Learned estimates of DFT results for possibly hypothetical materials (not calculations):

According to ML-r2SCAN+rVV10, cubic MgAu(100)/rhombohedral GaF3(0001) (remark: this method failed a lab check) has a work of separation of 2.49 J/m².
According to ML-r2SCAN+rVV10, Im-3 IrP3(100) on P4/nmm SnO(001) (remark: this method failed a lab check) has a work of separation of 0.82 J/m².
At the ML-r2SCAN+rVV10 level, hexagonal MoSe2(0001)/hexagonal MoS2(0001) (remark: this method failed a lab check) shows a work of separation of 0.34 J/m².
At the ML-r2SCAN+rVV10 level, hexagonal MoSe2(0001)/rhombohedral Te4O9(0001) (remark: this method failed a lab check) shows a work of separation of 0.31 J/m².
According to ML-r2SCAN+rVV10, P42/mnm V8N(110) on P63/mcm Hf5Ge3(0001) (remark: this method failed a lab check) has a work of separation of 4.48 J/m².
At the ML-r2SCAN+rVV10 level, orthorhombic V3B4(112)/fcc Cu(111) (remark: this method failed a lab check) shows a work of separation of 3.58 J/m².
According to ML-r2SCAN+rVV10, fcc Pt(110)/monoclinic ZnWO4(010) (remark: this method failed a lab check) has a work of separation of 1.13 J/m².
At the ML-r2SCAN+rVV10 level, P63/mmc MnTe(10-12) on C2/m Sc2Si2O7(110), fit 3 (remark: this method failed a lab check) shows a work of separation of 0.53 J/m².